Surrogate-model predictions for materials that may not exist (not calculations):

At the ML-r2SCAN+U level, GdHfTaO6 (P21/c, #14) shows an effective LO phonon energy ħω_LO of 72.2 meV. At the ML-r2SCAN level, Sc5Zr2 (R-3m, #166) shows a V/N of 24.3 Å3/atom. According to ML-r2SCAN, GaSi2Sb (R3m, #160) has a Young's modulus of elasticity of 116 GPa. According to ML-r2SCAN+rVV10 and r2SCAN, Bi2Te3 (Imm2) has a largest longitudinal component of the piezoelectric stress tensor in any direction of 0.44 C/m².